CdCu2O2PdSe2 [C2] | ML-r²SCAN+rVV10 | shear modulus: 14.9 GPa
YGeO2(VO4) [P21/m] | ML-r²SCAN | predicted band gap: 2.84 eV
AsGa [F-43m], (110) face, from the bulk band edges | ML-HSE | VBM depth below vacuum: 5.30 eV
KAl3 [I-4m2], (116) surface | ML-r²SCAN+rVV10 | workfunction: 3.27 eV
Cmcm Ta3N5 (001)/P-3m1 Ge2As2Te5 (0001) stack | ML-r²SCAN+rVV10 with HSE06 band edges | valence-band edge of Ta3N5 above that of Ge2As2Te5: -0.37 eV
MoNi4 contact to 3C-SiC (001) | ML-r²SCAN with HSE06 band edges (remark: this method failed a lab check) | n-type Schottky barrier height: 0.69 eV
Sr (111) deposited on SrF2 (111) | ML-r²SCAN+rVV10 (remark: this method failed a lab check) | ideal work of separation: 0.44 J/m^2
Se8SiV4 [I4mm], neutral Vac_Se, Se-rich | ML-r²SCAN | energy of formation: 2.22 eV
MoSi [P-6m2], (11-20) face | ML-r²SCAN | workfunction: 4.36 eV
monolayer BiOBr on TiS2 | ML-r²SCAN+rVV10 | unrelaxed work of adhesion: 0.23 J/m^2
amorphous Hf71Y19Al10 oxide | ML-r²SCAN (remark: a learned potential made the glass) | static dielectric constant: 18.3
trirutile O6Ta2Zn, oxygen vacancy (V_O) diffusion, ion charge: -2, path: the easiest | ML-r²SCAN on a learned potential's paths | diffusion barrier: 1.23 eV
Cs3KTa6Si2S16 [Pmma] | ML-r²SCAN | shear modulus: 17.6 GPa
amorphous TiO2-Al2O3 (molar ratio 72.6:27.4) | ML-r²SCAN (remark: a learned potential made the glass) | static dielectric constant: 19.2
amorphous Ni92H8 (ρ = 3.152 g/cm³) | ML-r²SCAN+rVV10 (remark: a learned potential made the glass) | formation energy E_f: 0.37 eV atom⁻¹
MoFe2GaN [P4/mmm], (201) surface | ML-r²SCAN | workfunction: 4.38 eV
monolayer PbI2 on Bi(0001) | ML-r²SCAN+rVV10 | unrelaxed work of adhesion: 0.21 J/m^2
Ba5As4 [Cmce] | ML-r²SCAN and r²SCAN+rVV10 | static k value: 20.3
Pnma TiSi (001)/I-42d SiO2 (101) | ML-r²SCAN+rVV10 with HSE06 band edges (remark: this method failed a lab check) | n-type Schottky barrier height: 2.92 eV
Ba2Bi2PSc2 [I4/mmm], (112) face | ML-r²SCAN+rVV10 | workfunction: 3.08 eV
BaPd2Bi2 [P4/mmm], (001) surface | ML-BEEF-vdW, on RPBE's structures | H adsorption energy (BEEF-vdW): 0.26 eV
Fe2RuZn3 [P4/mmm] | ML-r²SCAN | unscreened plasma frequency: 4.23 eV
Fm-3m TiN (100) grown on R-3m PtTe (0001) | ML-r²SCAN+rVV10 (remark: this method failed a lab check) | ideal work of separation: 0.93 J/m^2
Mg2O(PO4) [C2/c], (100) surface | ML-r²SCAN | VBM depth below vacuum: 6.78 eV
HfAl2 [Pm] | ML-GGA-PBEsol | shear modulus: 86 GPa
PtBi2 contact to AlGaN2 (0001) | ML-r²SCAN with HSE06 band edges (remark: this method failed a lab check) | n-type Schottky barrier height: 1.48 eV
stack with a mixed oxide of lutetium (50%) and neodymium (50%) between amorphous SiO2 and amorphous HfO2 | ML-r²SCAN (remark: a learned potential made the glass; this method failed a lab check; the HfO2 is largely crystalline) | ΔVth: -0.415 V
Be2P3Sr2 [C2/m], (021) face, from the bulk band edges | ML-r²SCAN | VBM depth below vacuum: 3.00 eV
BaF6Nb [Fm-3m], neutral V_F, F-rich | ML-r²SCAN+U | energy of formation: 5.75 eV
B2Cr [P6/mmm], (10-11) face | ML-RPBE | ΔE_OH* (RPBE): -0.46 eV
Sr2Mg3Cd14Sb2O16 [Immm], (114) surface, from the bulk band edges | ML-HSE | VBM depth below vacuum: 4.26 eV
Co2PtSb [I-4m2] | ML-r²SCAN | predicted band gap: 0.00 eV